Estimates for ideal, clean interfaces

ML-r²SCAN+rVV10 gives R-3m PdCoO2(0001) on Pm-3m TiRe(111) a work of separation of 5.4 J/m².
ML-r²SCAN+rVV10 gives the Co2MnGe(100)/SrO2(001) interface (remark: this method failed a lab check: work of separation) a work of separation of 2.62 J/m².
ML-r²SCAN+rVV10 predicts that the HfMo2(100)/TbAs(100) interface has a work of separation of 2.56 J/m².
ML-r²SCAN+rVV10 gives the Ta2Se(001)/Ni3Si(100) interface a work of separation of 1.95 J/m².
ML-r²SCAN+rVV10 predicts that P63/mmc Be(0001) on Im-3m Ta(110) has a work of separation of 4.42 J/m².
ML-r²SCAN+rVV10 predicts that the MnSb(10-11)/La2O2S(0001) interface (remark: this method failed a lab check: work of separation) has a work of separation of 1.05 J/m².
ML-r²SCAN+rVV10 predicts that the KAuO2(010)/CdSnP2(100) interface has a work of separation of 0.24 J/m².
ML-r²SCAN+rVV10 gives Pnma Ir2Si(001) on P4mm BaTiO3(100) (remark: this method failed a lab check: work of separation) a work of separation of 1.58 J/m².
ML-r²SCAN+rVV10 gives the Fe(110)/B-type pentoxide-structured Ta2O5(100) interface (remark: this method failed a lab check: a work of adhesion's change between two substrates) a work of separation of 1.62 J/m².
ML-r²SCAN+rVV10 gives P63/mmc Dy(0001) on I4/mmm ZrH2(101) a work of separation of 2.24 J/m².
ML-r²SCAN+rVV10 predicts that the AlB2(0001)/Na2PtO2(011) interface (remark: this method failed a lab check: work of separation) has a work of separation of 0.9 J/m².
ML-r²SCAN+rVV10 gives I4/m Zr5Te4(110) on Fm-3m ZrB12(100) a work of separation of 1.86 J/m².
ML-r²SCAN+rVV10 predicts that the Pd7Se2(10-1)/ZnGa2S4(100) interface (remark: this method failed a lab check: work of separation) has a work of separation of 1.44 J/m².
ML-r²SCAN+rVV10 gives P-3m1 Ni2In3(0001) on Fm-3m Ca(110) a work of separation of 2.02 J/m².
ML-r²SCAN+rVV10 gives P4/mmm CoPt(001) on P4/mmm MnAl(001) a work of separation of 4.96 J/m².
ML-r²SCAN+rVV10 gives the CaSO4(010)/NaI(100) interface a work of separation of 0.23 J/m².
ML-r²SCAN+rVV10 predicts that Fm-3m Th(100) on Pm-3n V3Si(100) has a work of separation of 3.2 J/m².
ML-r²SCAN+rVV10 predicts that P6222 NbGe2(0001) on Pm-3m RuAl(110) has a work of separation of 4.16 J/m².
ML-r²SCAN+rVV10 predicts that the V3Sn(100)/In(001) interface has a work of separation of 2.11 J/m².
ML-r²SCAN+rVV10 gives the CuS2(110)/NdScO3(100) interface (remark: this method failed a lab check: work of separation) a work of separation of 1.27 J/m².
ML-r²SCAN+rVV10 predicts that the AgScO2(01-12)/BaCl2(100) interface has a work of separation of 0.46 J/m².
ML-r²SCAN+rVV10 predicts that the LaCd(110)/SrCN2(01-12) interface (remark: this method failed a lab check: work of separation) has a work of separation of 1.18 J/m².
ML-r²SCAN+rVV10 gives the Pd(110)/NbPd3(112) interface a work of separation of 3.94 J/m².
ML-r²SCAN+rVV10 predicts that Fm-3m NiSi2(110) on P4/nmm BiOF(001) (remark: this method failed a lab check: work of separation) has a work of separation of 0.39 J/m².
ML-r²SCAN+rVV10 gives the Sc3InN(110)/NaScO2(10-14) interface (remark: this method failed a lab check: work of separation) a work of separation of 1.09 J/m².
ML-r²SCAN+rVV10 gives the MnPt(101)/NdCd(111) interface a work of separation of 2.88 J/m².
ML-r²SCAN+rVV10 gives the TaB(111)/HfSi2(001) interface a work of separation of 3.83 J/m².
ML-r²SCAN+rVV10 predicts that the B13C2(01-12)/LaB6(111) interface has a work of separation of 2.78 J/m².
ML-r²SCAN+rVV10 gives the BaAgP(0001)/La2O2Se(0001) interface a work of separation of 0.35 J/m².
ML-r²SCAN+rVV10 gives Pm-3m TaIr3(111) on Pnma Co2Si(001) a work of separation of 4.76 J/m².
ML-r²SCAN+rVV10 predicts that the Co2Al9(101)/Ru(0001) interface has a work of separation of 4.23 J/m².
ML-r²SCAN+rVV10 predicts that the Zr3Ge(100)/GaAs(100) interface (remark: this method failed a lab check: work of separation) has a work of separation of 3.3 J/m².